Machine-learning estimates, not calculations

cubic Fe (100)/cubic SrSe (100) / ML-predicted r2SCAN+rVV10 (remark: this method failed a lab check: work of separation) / interfacial work of separation 0.8 J m-2